Approximate values from a learned model for real and hypothetical materials (not simulated directly)

ML-r²SCAN+rVV10 gives CaMoAs2 in I-42d a spin polarization ratio at the Fermi energy (absolute value) of 30 %. ML-r2SCAN predicts that Al2 Pd1 Ru6 Sc6 in P6̄, No. 174 has a vt of 2.8 km/s.